{"formula": "TiB/Si(110) metal-semiconductor junction, with interfacial P", "xc": "ML-r2SCAN with HSE06 band edges", "remark": "this method failed a lab check", "Φ_Bn [eV]": 0.37}
{"formula": "Zr₅Si₃/Ge(110) metal-semiconductor junction", "xc": "ML-r2SCAN with HSE06 band edges", "remark": "this method failed a lab check", "Φ_Bn [eV]": 0.52}
{"formula": "V₂H/AlGaSb₂(110) metal-semiconductor junction", "xc": "ML-r2SCAN with HSE06 band edges", "remark": "this method failed a lab check", "Φ_Bn [eV]": 0.32}
{"formula": "TaS2 on GaN(10-10)", "xc": "ML-r2SCAN with HSE06 band edges", "remark": "this method failed a lab check", "Φ_Bn [eV]": 1.03}
{"formula": "VNi₂/Si(111) metal-semiconductor junction, with interfacial Au", "xc": "ML-r2SCAN with HSE06 band edges", "remark": "this method failed a lab check", "Φ_Bn [eV]": 0.59}
{"formula": "TiNi₂Ga/ZnSe(110) metal-semiconductor junction", "xc": "ML-r2SCAN with HSE06 band edges", "remark": "this method failed a lab check", "Φ_Bn [eV]": 0.71}
{"formula": "CoSi/AlGaN₂(101̄0) metal-semiconductor junction", "xc": "ML-r2SCAN with HSE06 band edges", "remark": "this method failed a lab check", "Φ_Bn [eV]": 1.64}
{"formula": "IrSn₂/O-terminated diamond(100) metal-semiconductor junction", "xc": "ML-r2SCAN with HSE06 band edges", "remark": "this method failed a lab check", "Φ_Bn [eV]": 3.02}
{"formula": "Pd₃B/GaN(101̄0) metal-semiconductor junction", "xc": "ML-r2SCAN with HSE06 band edges", "remark": "this method failed a lab check", "Φ_Bn [eV]": 1.01}
{"formula": "ZrVSi/O-terminated diamond(100) metal-semiconductor junction", "xc": "ML-r2SCAN with HSE06 band edges", "remark": "this method failed a lab check", "Φ_Bn [eV]": 3.41}
{"formula": "Nb₃Au/GaN(0001) metal-semiconductor junction", "xc": "ML-r2SCAN with HSE06 band edges", "remark": "this method failed a lab check", "Φ_Bn [eV]": 0.55}
{"formula": "GdB₆/3C-SiC(110) metal-semiconductor junction", "xc": "ML-r2SCAN with HSE06 band edges", "remark": "this method failed a lab check; 4f levels left out", "Φ_Bn [eV]": 0.63}
{"formula": "Yb₃Ge₅/Si(111) metal-semiconductor junction, with interfacial Li", "xc": "ML-r2SCAN with HSE06 band edges", "remark": "this method failed a lab check", "Φ_Bn [eV]": 0.30}
{"formula": "Ti₃SiC₂/β-Ga₂O₃(001) metal-semiconductor junction", "xc": "ML-r2SCAN with HSE06 band edges", "remark": "this method failed a lab check", "Φ_Bn [eV]": -0.13}
{"formula": "ZrIr2 on InGaAs2(001)", "xc": "ML-r2SCAN with HSE06 band edges", "remark": "this method failed a lab check", "Φ_Bn [eV]": -0.14}
{"formula": "PtBi on 6H-SiC(0001)", "xc": "ML-r2SCAN with HSE06 band edges", "remark": "this method failed a lab check", "Φ_Bn [eV]": 1.39}
{"formula": "ZrNi/AlAs(001) metal-semiconductor junction", "xc": "ML-r2SCAN with HSE06 band edges", "remark": "this method failed a lab check", "Φ_Bn [eV]": 0.71}
{"formula": "ZrIr₂/ZnS(001) metal-semiconductor junction", "xc": "ML-r2SCAN with HSE06 band edges", "remark": "this method failed a lab check", "Φ_Bn [eV]": 0.92}
{"formula": "HfSn/Si(111) metal-semiconductor junction, with interfacial As", "xc": "ML-r2SCAN with HSE06 band edges", "remark": "this method failed a lab check", "Φ_Bn [eV]": 0.25}
{"formula": "PdGa/β-Ga₂O₃(100) metal-semiconductor junction", "xc": "ML-r2SCAN with HSE06 band edges", "remark": "this method failed a lab check", "Φ_Bn [eV]": 0.56}
{"formula": "PdCu₃/Ge(111) metal-semiconductor junction", "xc": "ML-r2SCAN with HSE06 band edges", "remark": "this method failed a lab check", "Φ_Bn [eV]": 0.64}
{"formula": "Zr₂Cu/ZnO(0001̄) metal-semiconductor junction", "xc": "ML-r2SCAN with HSE06 band edges", "remark": "this method failed a lab check", "Φ_Bn [eV]": -0.18}
{"formula": "PtSi on Ge(110)", "xc": "ML-r2SCAN with HSE06 band edges", "remark": "this method failed a lab check", "Φ_Bn [eV]": 0.63}
{"formula": "ErH₂/SiGe(100) metal-semiconductor junction", "xc": "ML-r2SCAN with HSE06 band edges", "remark": "this method failed a lab check; 4f levels left out", "Φ_Bn [eV]": 0.33}